Estimated by a model fitted to DFT

film of ScSi (001) on Ra (110); ML-estimated r²SCAN+rVV10; work of separation: 1.16 J/m²
film of Pt2Ge (11-21) on Ba3SiO5 (110); ML-estimated r²SCAN+rVV10 (remark: this method failed a lab check: work of separation); work of separation: 1.6 J/m²
film of HfB12 (110) on YPt2 (110); ML-estimated r²SCAN+rVV10; work of separation: 4.34 J/m²
Pm-3m RuAl(110) on I4/mcm Fe2B(211); ML-estimated r²SCAN+rVV10; work of separation: 4.24 J/m²
P63/mmc Dy(10-10) on F-43m SiGe(110); ML-estimated r²SCAN+rVV10 (remark: this method failed a lab check: work of separation); work of separation: 2.79 J/m²
film of AlAs (100) on ZnIn2Te4 (100); ML-estimated r²SCAN+rVV10; work of separation: 1.85 J/m²
film of PtTe (0001) on Pb (100); ML-estimated r²SCAN+rVV10; work of separation: 0.76 J/m²
film of Rh (111) on LaCuO2 (01-12); ML-estimated r²SCAN+rVV10 (remark: this method failed a lab check: work of separation); work of separation: 1.65 J/m²
film of Ni3P (110) on PtSb (10-11); ML-estimated r²SCAN+rVV10; work of separation: 2.34 J/m²
film of Pt (100) on Na2Se (111); ML-estimated r²SCAN+rVV10 (remark: this method failed a lab check: work of separation); work of separation: 1.07 J/m²
film of Pt2Ge (11-21) on BaF2 (111); ML-estimated r²SCAN+rVV10 (remark: this method failed a lab check: work of separation); work of separation: 0.55 J/m²
P63/mmc Zr(10-10) on P63/mmc Tc(10-11); ML-estimated r²SCAN+rVV10; work of separation: 4.94 J/m²
film of Pt5Se4 (001) on LaBi (100); ML-estimated r²SCAN+rVV10; work of separation: 1.27 J/m²
film of SnSe (010) (Cmcm) on YCuS2 (100); ML-estimated r²SCAN+rVV10; work of separation: 0.37 J/m²
Ru (0001)–LaPO4 (001) (monazite type) interface; ML-estimated r²SCAN+rVV10 (remark: this method failed a lab check: a work of adhesion's change between two substrates); work of separation: 0.96 J/m²
film of CuS (0001) on Sc2C (01-11); ML-estimated r²SCAN+rVV10; work of separation: 3.44 J/m²
film of RuAl (110) on ZrNi3 (10-10); ML-estimated r²SCAN+rVV10; work of separation: 4.62 J/m²
film of Pt3Ge (101) on Sc2O2S (0001); ML-estimated r²SCAN+rVV10 (remark: this method failed a lab check: work of separation); work of separation: 0.85 J/m²
P63/mmc RhTe(10-10) on Cmcm BaPd(010); ML-estimated r²SCAN+rVV10; work of separation: 1.27 J/m²
P6/mmm NdGa2(0001) on C2/c SrGa4O7(100); ML-estimated r²SCAN+rVV10 (remark: this method failed a lab check: work of separation); work of separation: 2.9 J/m²
film of CoGe (110) on Tm (0001); ML-estimated r²SCAN+rVV10; work of separation: 3.73 J/m²
film of NiB (111) on Rh2P (100); ML-estimated r²SCAN+rVV10; work of separation: 4.8 J/m²
film of Ca (110) on ZrRu (110); ML-estimated r²SCAN+rVV10; work of separation: 2.02 J/m²
P63/mmc Co(10-11) on P4/nmm ZrSiSe(001); ML-estimated r²SCAN+rVV10; work of separation: 1.44 J/m²
I4/mmm In(110) on Fm-3m InTe(100); ML-estimated r²SCAN+rVV10; work of separation: 0.66 J/m²
film of ZnTiO3 (10-14) on Ca2Si (011); ML-estimated r²SCAN+rVV10; work of separation: 1.78 J/m²
Ce (001)–TiB (210) (FeB type) interface; ML-estimated r²SCAN+rVV10 (remark: this method has passed no lab check, and failed one on pairs that react); work of separation: 3 J/m²
film of FeAl3Si2 (100) on MoB (001); ML-estimated r²SCAN+rVV10; work of separation: 3.14 J/m²
film of Cu (111) on Pt3Ge (101); ML-estimated r²SCAN+rVV10; work of separation: 3.23 J/m²
film of ZrOS (110) on AlInAs2 (112) [zincblende (110)]; ML-estimated r²SCAN+rVV10; work of separation: 1.42 J/m²
Pm-3m ZrIr3(110) on I4/mcm AgAuF4(110); ML-estimated r²SCAN+rVV10 (remark: this method failed a lab check: work of separation); work of separation: 3.84 J/m²
C2/c Cu6Sn5(100) on Pm-3m RuAl(110); ML-estimated r²SCAN+rVV10; work of separation: 2.93 J/m²